Output of a DFT surrogate for real and hypothetical materials (not first-principles results).

Calculations on Cu₂TbS₅Cl₃ (C2/m, No. 12) with ML-r2SCAN+rVV10 yield a hole mass of 2.5 m_e. Calculations on GaCdCsF₆ (Imma, No. 74) with ML-DFT-r2SCAN yield a hole mass of 2.8 m_e. Calculations on FeMg₂Li₃O₆ (C2/m, No. 12) with ML-r2SCAN+U yield a hole mass of 2.7 m_e. Calculations on ZrAg₂Rb₂Se₄ (C222, No. 21) with ML-r2SCAN+rVV10 yield a hole mass of 0.9 m_e. With ML-r2SCAN+rVV10, we obtain for C16H30N2O4 (C2) a hole mass of 9 m_e. Calculations on AlMg₃HO₄ (P2₁/c, No. 14) with ML-DFT-r2SCAN yield a hole mass of 4 m_e. With ML-r2SCAN+rVV10, we obtain for Np₃LiRb₂S₈ (P1, No. 1) a hole mass of 5 m_e. Calculations on NbBaCsS₄ (I4̄m2, No. 119) with ML-r2SCAN+rVV10 yield a hole mass of 1.4 m_e. With ML-r2SCAN+U+rVV10, we obtain for PtMnRbCl₆ (P2/c, No. 13) a hole mass of 6 m_e. With ML-DFT-r2SCAN, we obtain for Zr₂SrO₅ (Cmme, No. 67) a hole mass of 2.5 m_e. Calculations on GaAuCd₂Te₄ (I4̄, No. 82) with ML-r2SCAN+rVV10 yield a hole mass of 0.5 m_e. With ML-r2SCAN+U+rVV10, we obtain for Ga₂MgI₈ (P4₁22, No. 91) a hole mass of 2.2 m_e. Calculations on MgSi₇P₁₀ (P1, No. 1) with ML-DFT-r2SCAN yield a hole mass of 0.9 m_e. Calculations on TiMgK₂S₄ (P6₃/m, No. 176) with ML-r2SCAN+rVV10 yield a hole mass of 1.8 m_e. With ML-r2SCAN+U, we obtain for Cs2ZnF5 (P4/mmm) a hole mass of 2.7 m_e. With ML-DFT-r2SCAN, we obtain for Mg₂Ge₆Sb₂Se₁₁ (C2/m, No. 12) a hole mass of 0.3 m_e.